CaMgF4 [Cmc21, No. 36] by ML-DFT-r2SCAN → optical permittivity ε_opt 2.06
Ga3PO3 [Cm] by ML-r2SCAN and r2SCAN+rVV10 → optical permittivity ε_opt 4.81
W9S8O8 [P21/m, No. 11] by ML-DFT-r2SCAN → ε∞ (r2SCAN) 8.3
CuZn2P2N5 [C2221] by ML-DFT-r2SCAN → ε∞ (r2SCAN) 5.54
Sr6Dy4W3O21 [P4/mbm, No. 127] by ML-DFT-r2SCAN → optical permittivity ε_opt 4.23
Mg4Ti6Ga3Si13N31 [P21/m, No. 11] by ML-DFT-r2SCAN → optical permittivity ε_opt 5.81
Bi6NpO12 [R-3, No. 148] by ML-DFT-r2SCAN → ε∞ (r2SCAN) 5.64
Li2ZnTiO4 [Pmn21, No. 31] by ML-DFT-HSE06 → optical permittivity ε_opt 3.23
BaCeY6Mg9P14 [P21] by ML-r2SCAN and r2SCAN+rVV10 → optical permittivity ε_opt 10.2
MgMnF5 [P21/c, No. 14] by ML-DFT-HSE06 → optical permittivity ε_opt 2.22
TlHgCl3 [P32] by ML-DFT-r2SCAN → ε∞ (r2SCAN) 4.14
Y6Zr2TiBe4O19 [P-1] by ML-DFT-r2SCAN → optical permittivity ε_opt 4.22